{"compound": "Ca2O(O2)", "space_group": "P2/c", "method": "ML-r²SCAN+U", "bulk modulus K [GPa]": 100}
{"compound": "V2La2BeMgO8", "space_group": "P-1, No. 2", "method": "ML-r²SCAN+U", "bulk modulus K [GPa]": 175}